Estimates from a network trained on simulations for materials that may not exist (not calculations).

Q: What does ML-DFT (r2SCAN) give for the (001) surface plane of magnesium iron copper arsenide Mg₄Fe₃CuAs₄ (space group P4/nmm)?
A: The hydrogen adsorption energy calculated with the r²SCAN functional is 0.20 eV.

Task: estimate the ML-DFT (r2SCAN) result for germanium carbide (space group P6̄m2).
Answer: shear modulus 145 GPa

Task: estimate the ML-r²SCAN+rVV10 with HSE06 band edges result for a Pa3̄ CuS₂ (110)/P2₁2₁2₁ KAs (001) Schottky contact (remark: this method failed a lab check).
Answer: barrier height Φ_Bn 1.20 eV

Q: What does ML-r²SCAN+rVV10 with HSE06 band edges give for a P6₃/mmc Hf (0001)/P6₃/m Si₃N₄ (101̄0) Schottky contact (remark: this method failed a lab check)?
A: The barrier height Φ_Bn is 3.03 eV.

Q: What does ML-DFT (r2SCAN) give for the thallium palladium oxide Tl₂Pd₂O₇ (space group Fd3̄m) (calculated at 300 K)?
A: The k_L (no isotope scattering) is 8.5 W/mK.

Task: estimate the ML-DFT (r2SCAN) result for the hafnium zirconium beryllium oxide Hf₂Zr₂Be₃O₁₃ (space group P1̄) (calculated at 300 K).
Answer: k_L (no isotope scattering) 7.6 W/mK

Task: estimate the ML model of a dielectric-dependent hybrid + SOC result for the interface of SrGeO₃ with Ba₀.₅Sr₀.₅Hf₀.₅Ge₀.₅O₃, coherently strained to (001)-oriented Ba₀.₅Ca₀.₅Sn₀.₇₅Ti₀.₂₅O₃ (remark: this method failed a lab check).
Answer: hole barrier from SrGeO₃ into Ba₀.₅Sr₀.₅Hf₀.₅Ge₀.₅O₃ 0.44 eV

Task: estimate the ML-r²SCAN with HSE06 band edges result for ErSb on top of GaN (0001) (remark: this method failed a lab check; 4f levels left out).
Answer: barrier height Φ_Bn 0.73 eV

Task: estimate the ML model of a dielectric-dependent hybrid + SOC result for the interface of SrₓPb₁₋ₓHfO₃ (x = 0.5) with Ba₀.₅Pb₀.₅Zr₀.₅Sn₀.₅O₃, coherently strained to (001)-oriented PbZr₀.₇₅Ti₀.₂₅O₃ (remark: this method failed a lab check).
Answer: electron barrier from Sr₀.₅Pb₀.₅HfO₃ into Ba₀.₅Pb₀.₅Zr₀.₅Sn₀.₅O₃ -0.20 eV

Q: What does ML-r²SCAN with HSE06's shift give for a-Ge₈As₁₁Se₅₇S₂₄ (at.%) (remark: a learned potential made the glass; this method failed a lab check)?
A: The estimated optical band gap (Tauc) is 1.83 eV.

Task: estimate the ML-r²SCAN+rVV10 with HSE06 band edges result for a Fm3̄m Co₂FeAl (111)/Pca2₁ Bi₂MoO₆ (110) Schottky contact (remark: this method failed a lab check).
Answer: barrier height Φ_Bn 0.24 eV

Task: estimate the ML-DFT (r2SCAN) result for YC2 on InAs(110).
Answer: interface energy per unit area -0.26 J m-2